Approximate values from a learned model for known or invented materials (not calculations).

1. MoKAsS [R3m]: ML-r²SCAN+rVV10 bulk elastic modulus 73 GPa
2. NbMo electrode on amorphous Al2O3: ML-r2SCAN (remark: a learned potential made the glass) W_sep (unrelaxed) 2.51 J m-2
3. I4mm BaSrTi2O6 (110) [perovskite (100)] with a Pnma NaMgF3 (010) overlayer: ML-r²SCAN+rVV10 with HSE06 band edges hole barrier from NaMgF3 into BaSrTi2O6 -3.05 eV
4. Ca3Ba3Sb2 [P-3m1]: ML-r2SCAN estimated band gap 0.00 eV
5. Sr2NiIn2As3 [Pbam]: ML-r2SCAN formation energy -0.80 eV/atom
6. interface of β-Al0.75In0.5Ga0.75O3 with β-AlGaO3, strained to β-Al0.5In0.25Ga1.25O3 (010): an ML model of a dielectric-dependent hybrid + SOC (remark: this method failed a lab check) hole barrier from β-Al0.75In0.5Ga0.75O3 into β-AlGaO3 0.05 eV
7. 1L-WSe2/amorphous NdN interface: ML-r²SCAN with hybrid band edges (remark: a learned potential made the glass; this method failed a lab check; 4f levels left out) ΔEc (NdN relative to WSe2) 1.00 eV
8. β-Al0.25Ga1.75O3/β-Al0.25In0.5Ga1.25O3 on β-Al0.75Ga1.25O3(−201): an ML model of a dielectric-dependent hybrid + SOC (remark: this method failed a lab check) electron barrier from β-Al0.25Ga1.75O3 into β-Al0.25In0.5Ga1.25O3 -0.31 eV
9. Pd9NbZr2 [P4/mmm]: ML-r2SCAN bulk elastic modulus 192 GPa
10. VHfScO6 [P42nm]: ML-r²SCAN+U effective mass of electrons 4.2 mₑ
11. Cu11ScLi3As3 [P-3m1]: ML-r2SCAN bulk elastic modulus 93 GPa
12. BaSi6 on Si(001), with segregated Ba: ML-r²SCAN with HSE06 band edges (remark: this method failed a lab check) φBn 0.37 eV